| formula | space group | theory | estimated band gap E_g [eV] |
|---|---|---|---|
| monoclinic Sc3Ba6ClF20 | Cm | ML-DFT-HSE06 | 7.44 |
| cubic ordered In0.5Al0.5I2 | I-43d | ML-DD-r2SCANH with spin-orbit coupling | 4.34 |
| hexagonal Si3Sn3Ge2Se16 | P65 | ML-DFT-HSE06 | 2.05 |
| orthorhombic AmCePo6 | Amm2 | ML-DFT-HSE06 | 0.00 |
| AlIr3O6 | C2/m | ML-DFT-HSE06 | 2.71 |
| ZnSn2O5 | Cmcm | ML-DFT-HSE06 | 2.67 |
| monoclinic SnSi2O6 | C2/m | ML-DFT-HSE06 | 4.84 |
| KRb2F3 | Immm | ML-DFT-HSE06 | 7.67 |
| monoclinic ZrTl2SeO2 | Cc | ML-DFT-HSE06 | 2.17 |
| Y2NiAsF2 | P21/c | ML-HSE06 with spin-orbit coupling | 0.10 |
| orthorhombic silver metagermanate | P212121 | ML-QSGW | 2.48 |
| orthorhombic Ba3S2Se | Immm | ML-DFT-HSE06 | 2.99 |